About these data: all values are estimated by a machine-learned model of the named method and are neither calculated nor measured. Some random noise has been added.

Applied to a complex of the F_S substitutional defect and an added Cu atom on top of the layer at nearest-neighbour separation in monolayer tungsten disulfide, estimated HSE06 gives the neutral binding energy (referenced to the two isolated neutral defects, positive if pairing is favoured) as 0.5 eV.
Estimated HSE06 puts the defect-defect binding energy for the nearest-neighbour configuration of a single B atom replacing W and Fe at a site normally held by W in monolayer tungsten diselenide (remark: all defects neutral) at about 1.6 eV.
The estimated HSE06 result for the binding energy (neutral defects, positive = bound) of the Zn_Ca–Li_i center in fluorite CaF2 is about 1.9 eV.
Using estimated HSE06, we find that the pairing energy (neutral defects, energy released on pairing) for a P–Mo defect pair (P$_{O}$–Mo$_{i}$) in bixbyite indium(III) oxide is 2.22 eV.
[estimated HSE06] The complex binding energy (neutral pair from neutral constituents, energy cost of separating the pair) for the V_Si-Ti_Si complex in beta-silicon nitride is about 1.33 eV.
For substitutional P on the Se site immediately neighbouring a single Mn adatom in monolayer molybdenum diselenide (remark: all defects neutral), we find the estimated HSE06 defect-defect binding energy to be about 1.2 eV.
We report the estimated HSE06 Eb for neutral defects (positive if bound) for a Nb–Ta defect pair (Nb_i–Ta_i) in zinc blende GaSb as 1.1 eV.
Question: For tantalum on the gallium site neighboring phosphorus on the indium site in monoclinic InGaZnO₄ (IGZO) (P2/m, #10, ordered alloy), what is the binding energy (positive if they attract) (between neutral defects) in estimated HSE06? Answer: 0.4 eV.
Here the E_b (> 0 is attractive) for neutral defects for a defect pair of an As-for-C substitution and an Al interstitial defect in 4H-SiC (P6_3mc) is given by estimated HSE06 as -0.01 eV.
Modelling a vacancy of O next to interstitial Ta in rutile GeO2 (P42/mnm) with estimated HSE06, one finds that the binding energy E$_{b}$ for neutral defects (positive = bound) is 2.6 eV.
Next is a Mn atom occupying an In lattice site complexed with an interstitial C atom in bixbyite In2O3 (Ia-3, no. 206), where estimated HSE06 puts the binding energy (positive if they attract) (between neutral defects) at 1.45 eV.
The binding energy (positive if they attract) (between neutral defects) that estimated HSE06 assigns to interstitial S next to interstitial vanadium in monoclinic ZrO2 (P21/c) is 4.4 eV.
Note on the titanium–tantalum complex (Ti_Y–Ta_Y) in cubic Y2O3 (Ia-3): binding energy (positive if they attract) (between neutral defects) with estimated HSE06 is about -0.66 eV.
In the estimated HSE06 description of an extra Zr atom on the monolayer with the O_Mo substitutional defect as its nearest neighbour in monolayer molybdenum ditelluride, the binding energy (cost of moving the two defects far apart, all species neutral) is about 4.4 eV.
Question: For Fe on Ga's site next to Ge on Ga's site in wurtzite GaN (P63mc), what is the Eb (positive if bound) for neutral defects in estimated HSE06? Answer: 0.58 eV.
The predicted pair stabilization energy (energy saved by combining two neutral defects into a neutral complex) for one O atom in place of a host S atom and In on the W sublattice on neighbouring sites in monolayer tungsten disulfide, using estimated HSE06, is 0.7 eV.
